La2O2Se (01-11) [P-3m1] deposited on BaCO3 (100) [Pnma] | ML-r²SCAN+rVV10 (remark: this method failed a lab check) | ideal work of separation 0.7 J/m²
Sr8GeP3S4 [R-3m] | ML-r²SCAN | predicted band-gap energy 0.0 eV